{"compound": "Hf3Si2 on CdSe(10-10)", "method": "ML-r²SCAN", "interface energy per unit area [J/m^2]": 0.17}
{"compound": "Nb2AlC in contact with ZnTe(110)", "method": "ML-r²SCAN", "interface energy per unit area [J/m^2]": 0.70}
{"compound": "WC in contact with AlGaN2(000-1)", "method": "ML-r²SCAN", "interface energy per unit area [J/m^2]": 2.52}
{"compound": "Yb3Si5 in contact with ZnO(000-1)", "method": "ML-r²SCAN", "interface energy per unit area [J/m^2]": -3.28}